Calculated results with some random noise added

## monoclinic HfO2 (P21/c), F on O's site next to a vacancy of Hf
approximate HSE06 hybrid DFT results
remark: the host may rearrange around F_O–v_Hf(0); the host may rearrange around F_O–v_Hf(-1)
trap depth Ec − Et (0/1−): 4.29 eV

## β-Ga2O3, C substitutional on O
approximate HSE06 hybrid DFT results
remark: C_O(+5) may not be converged
trap depth Ec − Et (5+/4+): 4.05 eV

## α-quartz SiO2, Ge substitutional on Si neighboring an interstitial F atom
approximate HSE06 hybrid DFT results
remark: Ge_Si–F_i can rearrange into a lower defect
trap depth Ec − Et (0/1−): 5.68 eV

## 4H-SiC, Ga substitutional on Si neighboring a vanadium substitutional on Si
approximate HSE06 hybrid DFT results
trap depth Ec − Et (0/1−): 2.09 eV

## 3C-GaP, Mg substitutional on Ga neighboring an interstitial H atom
approximate HSE06 hybrid DFT results
trap depth Ec − Et (0/2−): 0.17 eV

## zincblende CdTe, vacant Cd site neighboring a vacant Cd site
approximate HSE06 hybrid DFT results
remark: v_Cd–v_Cd can rearrange into a lower defect
trap depth Ec − Et (2−/3−): 0.07 eV

## h-BN (P63/mmc), B-on-N antisite defect neighboring a Be substitutional on B
approximate HSE06 hybrid DFT results
remark: B_N–Be_B(+3) may not be converged; B_N–Be_B(+1) may not be converged
trap depth Ec − Et (3+/1+): 4.65 eV

## wurtzite GaN (P63mc), Fe substitutional on Ga neighboring an interstitial F atom
approximate HSE06 hybrid DFT results
remark: Fe_Ga–F_i can rearrange into a lower defect
trap depth Ec − Et (0/1−): 2.23 eV